Machine-learning estimates, not calculations

According to estimated r2SCAN+rVV10, hexagonal AuSn(10-10) on top of cubic Xe(111) (remark: this method failed a lab check: work of separation) has a work of separation of 0.18 J/m².